Compound	Method	Remark	Work of separation [J/m²]
ZnSnP2(110) covered by K2O(111)	ML-r2SCAN+rVV10	this method failed a lab check	0.42
Pm-3n Mo3Ge(100) on Pm-3m NbIr3(111)	ML-r2SCAN+rVV10	this method failed a lab check	4.90
Pm-3m CoGa(110) on Pca21 CoAsS(010)	ML-r2SCAN+rVV10	this method failed a lab check	1.77
InP(110) covered by CuAl2(110)	ML-r2SCAN+rVV10	this method failed a lab check	1.24
Te2SO7(010) covered by Nb2C(100)	ML-r2SCAN+rVV10	this method failed a lab check	1.78
SrCN2(11-20) covered by TiS2(0001)	ML-r2SCAN+rVV10	this method failed a lab check	0.39
Cmcm ScSi(111) on P-31m InSiTe3(0001)	ML-r2SCAN+rVV10	this method failed a lab check	0.70
In(001) covered by Ti2AlC(0001)	ML-r2SCAN+rVV10	this method failed a lab check	3.05
cubic CdS(110) covered by NbSe2(0001)	ML-r2SCAN+rVV10	this method failed a lab check	0.28
P4/mmm K2PtCl4(201) on Pnma Cd2GeAs4(100)	ML-r2SCAN+rVV10	this method failed a lab check	0.27
P63/mmc Nb2AlC(0001) on F-43m AlSb(110)	ML-r2SCAN+rVV10	this method failed a lab check	2.76
Bi2Se3(0001) covered by Co2Si(001)	ML-r2SCAN+rVV10	this method failed a lab check	1.36
Pm-3n W(110) on Cmc21 Sr2Nb2O7(010)	ML-r2SCAN+rVV10	this method failed a lab check	1.88
Na3Sb(10-11) covered by HfSiS(001)	ML-r2SCAN+rVV10	this method failed a lab check	0.48
K3Sb(0001) covered by t-HfO2(101)	ML-r2SCAN+rVV10	this method failed a lab check	0.37
AlSb(110) covered by Ta4AlC3(0001)	ML-r2SCAN+rVV10	this method failed a lab check	2.46